# ML estimates for materials that may not exist (not first-principles results)

Cr1 Mo4 S8 [F-43m, No. 216], (100) surface | ML-r2SCAN | Ead of H using r²SCAN 0.12 eV
monolayer Bi2Te3 on an Ag (100) electrode | ML-r²SCAN+rVV10 with HSE06 band edges (remark: this method failed a lab check) | n-type Schottky barrier -0.81 eV
Fe3 O24 Se6 Zn2 [Fdd2, No. 43] | ML-r²SCAN+U and HSE06 | high-frequency dielectric constant 3.30
Ta2Nb2InS8 [Fddd] | ML-HSE06 | estimated energy gap 0.00 eV
Bi1 Cu2 Ge1 Se4 [Pmn21, No. 31] | ML-r²SCAN+rVV10 | free-carrier plasma frequency 2.30 eV
O8 Se2 Te1 Ti1 [Ibca, No. 73], (111) surface, from the bulk band edges | ML-HSE06 | ionization potential (IP) 7.66 eV
Ti3Ge2Br [Cmmm] | ML-r²SCAN+rVV10 | estimated energy gap 0.00 eV
As1 La1 P1 Pd2 [P4/mbm, No. 127] | ML-r2SCAN | shear modulus 46.1 GPa
trigonal SrMg2N2 (10-11)/cubic RuSi (100) interface | ML-r²SCAN+rVV10 with HSE06 band edges | VBO (SrMg2N2 − RuSi) -1.05 eV
C2 Ge1 Nb4 Te1 [P-6m2, No. 187] | ML-r2SCAN | free-carrier plasma frequency 4.46 eV
amorphous Sb28Si3Se69 | ML-r²SCAN with HSE06's shift (remark: a learned potential made the glass; this method failed a lab check) | estimated Tauc bandgap Eg 1.29 eV
VCo3Pt12 [P4/mmm] | ML-r2SCAN | shear modulus 100 GPa